{"compound": "Cu3Au(111)/BN(0001) (layered boron nitride structure)", "method": "ML-r2SCAN+rVV10 with HSE06 band edges", "electron barrier height [eV]": 3.53}
{"compound": "P63mc CdS(11-20)/Aea2 Si2CN4(100) heterojunction", "method": "ML-r2SCAN+rVV10 with HSE06 band edges", "valence-band edge of the film above that of the substrate [eV]": 0.56}
{"compound": "Cu2CoLi", "space_group": "P-6m2, hexagonal", "method": "ML-r2SCAN", "compression modulus [GPa]": 107}
{"compound": "VAc2Ge2SbO12", "space_group": "Ama2, orthorhombic", "method": "ML-r2SCAN", "mh* [m_e]": 3.5}
{"compound": "W16Sc15BiN48", "space_group": "R3, rhombohedral", "system": "(02-21)-oriented surface, from the bulk band edges", "method": "ML-r2SCAN", "valence band maximum below the vacuum level [eV]": 5.37}
{"compound": "Al–Si–Ta–O–N glass (31.1 at.% Al, 6.7 at.% Si, 4.2 at.% Ta, 32.4 at.% O and 25.5 at.% N)", "method": "ML-r2SCAN+rVV10", "remark": "a learned potential made the glass", "Young's modulus [GPa]": 182}
{"compound": "InCo7As7PO32", "space_group": "Cmcm", "method": "ML-r2SCAN+U", "CBM effective mass [m_e]": 4.9}
{"compound": "junction between PbZr0.75Sn0.25O3 and PbZr0.5Hf0.5O3 on a (001) BaHf0.75Ti0.25O3 substrate", "method": "an ML model of a dielectric-dependent hybrid + SOC", "remark": "this method failed a lab check", "valence-band edge of the first layer above that of the second layer [eV]": -0.07}